Machine-learning estimates for materials that may not exist (not calculations).

[ML-r2SCAN] ScPd6Co intermetallic (P4/mmm, no. 123): lowest Drude plasma frequency = 3.75 eV
[ML-r2SCAN] MgAu14Zn (P-1): lowest Drude plasma frequency = 6.99 eV